- AlAsP (25% P)/In$_{0.5625}$Al$_{0.125}$Ga$_{0.3125}$P on a (110) GaAs substrate: ML-HSE06 with spin–orbit coupling (remark: this method failed a lab check) conduction band lineup (In$_{0.5625}$Al$_{0.125}$Ga$_{0.3125}$P measured from AlAs$_{0.75}$P$_{0.25}$) 0.2 eV
- Si$_{0.59375}$Ge$_{0.28125}$Sn$_{0.125}$/ZnSeTe (25% Te) on a (001) GaAs substrate: ML-HSE06 with spin–orbit coupling (remark: this method failed a lab check) conduction band lineup (ZnSe$_{0.75}$Te$_{0.25}$ measured from Si$_{0.59375}$Ge$_{0.28125}$Sn$_{0.125}$) 0.3 eV
- In0.5Ga0.5As0.9375Sb0.0625/Al0.9375Ga0.0625As0.3125Sb0.6875 on InP(001): ML-HSE06 with spin–orbit coupling (remark: this method failed a lab check) conduction band lineup (Al$_{0.9375}$Ga$_{0.0625}$As$_{0.3125}$Sb$_{0.6875}$ measured from In$_{0.5}$Ga$_{0.5}$As$_{0.9375}$Sb$_{0.0625}$) 0.9 eV
- HgMgS (31.25% Hg)/gallium arsenide on a (001) In$_{0.8125}$Ga$_{0.1875}$As$_{0.3125}$P$_{0.6875}$ substrate: ML-HSE06 with spin–orbit coupling (remark: this method failed a lab check) conduction band lineup (GaAs measured from Hg$_{0.3125}$Mg$_{0.6875}$S) 0.0 eV
- SiGe (75% Ge)/SiGe (31.25% Ge) on a (001) Ge substrate: ML-HSE06 with spin–orbit coupling (remark: this method failed a lab check) conduction band lineup (Si$_{0.6875}$Ge$_{0.3125}$ measured from Si$_{0.25}$Ge$_{0.75}$) -0.4 eV
- GaPSb (81.25% Sb)/GaAsSb (75% Sb) on a (001) GaAs substrate: ML-HSE06 with spin–orbit coupling (remark: this method failed a lab check) conduction band lineup (GaAs$_{0.25}$Sb$_{0.75}$ measured from GaP$_{0.1875}$Sb$_{0.8125}$) 0.0 eV
- In$_{0.125}$Ga$_{0.875}$As$_{0.875}$Sb$_{0.125}$/zinc selenide on a (001) GaAs substrate: ML-HSE06 with spin–orbit coupling (remark: this method failed a lab check) conduction band lineup (ZnSe measured from In$_{0.125}$Ga$_{0.875}$As$_{0.875}$Sb$_{0.125}$) 0.2 eV
- ZnCdSe (31.25% Zn)/Cd$_{0.5}$Mg$_{0.5}$S$_{0.5}$Se$_{0.5}$ on a (001) InP substrate: ML-HSE06 with spin–orbit coupling (remark: this method failed a lab check) conduction band lineup (Cd$_{0.5}$Mg$_{0.5}$S$_{0.5}$Se$_{0.5}$ measured from Zn$_{0.3125}$Cd$_{0.6875}$Se) 0.4 eV
- AlGaSb (93.75% Al)/ZnMgTe (31.25% Zn) on a (001) CdTe substrate: ML-HSE06 with spin–orbit coupling (remark: this method failed a lab check) conduction band lineup (Zn$_{0.3125}$Mg$_{0.6875}$Te measured from Al$_{0.9375}$Ga$_{0.0625}$Sb) 0.3 eV
- CdMgTe (62.5% Cd)/Zn$_{0.0625}$Cd$_{0.5625}$Mg$_{0.375}$Te on a (110) CdTe substrate: ML-HSE06 with spin–orbit coupling (remark: this method failed a lab check) conduction band lineup (Zn$_{0.0625}$Cd$_{0.5625}$Mg$_{0.375}$Te measured from Cd$_{0.625}$Mg$_{0.375}$Te) 0.0 eV
- AlGaAs (81.25% Al)/SiGe (50% Ge) on a (001) InP substrate: ML-HSE06 with spin–orbit coupling (remark: this method failed a lab check) conduction band lineup (Si$_{0.5}$Ge$_{0.5}$ measured from Al$_{0.8125}$Ga$_{0.1875}$As) -0.5 eV
- In$_{0.1875}$Al$_{0.125}$Ga$_{0.6875}$As/Al$_{0.875}$Ga$_{0.125}$As$_{0.6875}$Sb$_{0.3125}$ on a (001) Al$_{0.8125}$Ga$_{0.1875}$P substrate: ML-HSE06 with spin–orbit coupling (remark: this method failed a lab check) conduction band lineup (Al$_{0.875}$Ga$_{0.125}$As$_{0.6875}$Sb$_{0.3125}$ measured from In$_{0.1875}$Al$_{0.125}$Ga$_{0.6875}$As) -0.3 eV
- Hg0.5625Cd0.4375S0.125Se0.875/InAs0.75Sb0.25 on InAs(001): ML-HSE06 with spin–orbit coupling (remark: this method failed a lab check) conduction band lineup (InAs$_{0.75}$Sb$_{0.25}$ measured from Hg$_{0.5625}$Cd$_{0.4375}$S$_{0.125}$Se$_{0.875}$) 0.3 eV
- In0.5Al0.5Sb/GaAs0.5Sb0.5 on InP(001): ML-HSE06 with spin–orbit coupling (remark: this method failed a lab check) conduction band lineup (GaAs$_{0.5}$Sb$_{0.5}$ measured from In$_{0.5}$Al$_{0.5}$Sb) -0.3 eV
- Hg0.25Mg0.75Se/Cd0.6875Mg0.3125S0.9375Te0.0625 on InP(001): ML-HSE06 with spin–orbit coupling (remark: this method failed a lab check) conduction band lineup (Cd$_{0.6875}$Mg$_{0.3125}$S$_{0.9375}$Te$_{0.0625}$ measured from Hg$_{0.25}$Mg$_{0.75}$Se) 0.0 eV
- InGaP (81.25% In)/Si$_{0.28125}$Ge$_{0.65625}$Sn$_{0.0625}$ on a (110) Ge substrate: ML-HSE06 with spin–orbit coupling (remark: this method failed a lab check) conduction band lineup (Si$_{0.28125}$Ge$_{0.65625}$Sn$_{0.0625}$ measured from In$_{0.8125}$Ga$_{0.1875}$P) 0.0 eV
- In0.1875Ga0.8125Sb/Zn0.5Mg0.5Se on InP(001): ML-HSE06 with spin–orbit coupling (remark: this method failed a lab check) conduction band lineup (Zn$_{0.5}$Mg$_{0.5}$Se measured from In$_{0.1875}$Ga$_{0.8125}$Sb) 0.0 eV
- GaAs0.1875Sb0.8125/In0.8125Ga0.1875P on InP(001): ML-HSE06 with spin–orbit coupling (remark: this method failed a lab check) conduction band lineup (In$_{0.8125}$Ga$_{0.1875}$P measured from GaAs$_{0.1875}$Sb$_{0.8125}$) -0.3 eV
- Cd$_{0.25}$Mg$_{0.75}$Se$_{0.75}$Te$_{0.25}$/InGaAs (43.75% In) on a (110) GaSb substrate: ML-HSE06 with spin–orbit coupling (remark: this method failed a lab check) conduction band lineup (In$_{0.4375}$Ga$_{0.5625}$As measured from Cd$_{0.25}$Mg$_{0.75}$Se$_{0.75}$Te$_{0.25}$) -1.1 eV
- In$_{0.4375}$Ga$_{0.5625}$As$_{0.625}$P$_{0.375}$/Al$_{0.5}$Ga$_{0.5}$As$_{0.3125}$Sb$_{0.6875}$ on a (110) InP substrate: ML-HSE06 with spin–orbit coupling (remark: this method failed a lab check) conduction band lineup (Al$_{0.5}$Ga$_{0.5}$As$_{0.3125}$Sb$_{0.6875}$ measured from In$_{0.4375}$Ga$_{0.5625}$As$_{0.625}$P$_{0.375}$) 0.8 eV
- SiGe (62.5% Ge)/Zn$_{0.1875}$Mg$_{0.8125}$S$_{0.9375}$Te$_{0.0625}$ on a (001) Si$_{0.59375}$Ge$_{0.40625}$ substrate: ML-HSE06 with spin–orbit coupling (remark: this method failed a lab check) conduction band lineup (Zn$_{0.1875}$Mg$_{0.8125}$S$_{0.9375}$Te$_{0.0625}$ measured from Si$_{0.375}$Ge$_{0.625}$) 0.2 eV
- In$_{0.875}$Al$_{0.125}$P$_{0.9375}$Sb$_{0.0625}$/AlGaSb (56.25% Al) on a (001) InP substrate: ML-HSE06 with spin–orbit coupling (remark: this method failed a lab check) conduction band lineup (Al$_{0.5625}$Ga$_{0.4375}$Sb measured from In$_{0.875}$Al$_{0.125}$P$_{0.9375}$Sb$_{0.0625}$) 0.5 eV
- silicon/SiGe (40.625% Ge) on a (001) Ge substrate: ML-HSE06 with spin–orbit coupling (remark: this method failed a lab check) conduction band lineup (Si$_{0.59375}$Ge$_{0.40625}$ measured from Si) 0.3 eV
- gallium antimonide/Hg$_{0.1875}$Mg$_{0.8125}$Se$_{0.875}$Te$_{0.125}$ on a (001) InAs substrate: ML-HSE06 with spin–orbit coupling (remark: this method failed a lab check) conduction band lineup (Hg$_{0.1875}$Mg$_{0.8125}$Se$_{0.875}$Te$_{0.125}$ measured from GaSb) -0.2 eV
- InGaAs (87.5% In)/HgZnS (31.25% Hg) on a (001) GaAs substrate: ML-HSE06 with spin–orbit coupling (remark: this method failed a lab check) conduction band lineup (Hg$_{0.3125}$Zn$_{0.6875}$S measured from In$_{0.875}$Ga$_{0.125}$As) 0.3 eV
- InGaSb (18.75% In)/InAsSb (6.25% Sb) on a (001) GaP substrate: ML-HSE06 with spin–orbit coupling (remark: this method failed a lab check) conduction band lineup (InAs$_{0.9375}$Sb$_{0.0625}$ measured from In$_{0.1875}$Ga$_{0.8125}$Sb) -0.5 eV
- In0.8125Al0.1875Sb/Al0.75Ga0.25As0.0625Sb0.9375 on GaSb(001): ML-HSE06 with spin–orbit coupling (remark: this method failed a lab check) conduction band lineup (Al$_{0.75}$Ga$_{0.25}$As$_{0.0625}$Sb$_{0.9375}$ measured from In$_{0.8125}$Al$_{0.1875}$Sb) 0.4 eV
- AlGaN (6.25% Al)/aluminum phosphide on a (0001) GaN substrate: ML-HSE06 with spin–orbit coupling (remark: this method failed a lab check) conduction band lineup (AlP measured from Al$_{0.0625}$Ga$_{0.9375}$N) -0.2 eV
- In0.6875Al0.3125As0.875P0.125/In0.3125Al0.1875Ga0.5As on In0.125Ga0.875As(001): ML-HSE06 with spin–orbit coupling (remark: this method failed a lab check) conduction band lineup (In$_{0.3125}$Al$_{0.1875}$Ga$_{0.5}$As measured from In$_{0.6875}$Al$_{0.3125}$As$_{0.875}$P$_{0.125}$) 0.0 eV
- InAlSb (37.5% In)/HgMgTe (56.25% Hg) on a (001) CdTe substrate: ML-HSE06 with spin–orbit coupling (remark: this method failed a lab check) conduction band lineup (Hg$_{0.5625}$Mg$_{0.4375}$Te measured from In$_{0.375}$Al$_{0.625}$Sb) -0.5 eV
- Hg$_{0.125}$Mg$_{0.875}$S$_{0.1875}$Se$_{0.5}$Te$_{0.3125}$/InAsSb (6.25% Sb) on a (110) Al$_{0.375}$Ga$_{0.625}$Sb substrate: ML-HSE06 with spin–orbit coupling (remark: this method failed a lab check) conduction band lineup (InAs$_{0.9375}$Sb$_{0.0625}$ measured from Hg$_{0.125}$Mg$_{0.875}$S$_{0.1875}$Se$_{0.5}$Te$_{0.3125}$) -1.0 eV
- GaAs/GaAs0.8125Sb0.1875 on InP(001): ML-HSE06 with spin–orbit coupling (remark: this method failed a lab check) conduction band lineup (GaAs$_{0.8125}$Sb$_{0.1875}$ measured from GaAs) 0.0 eV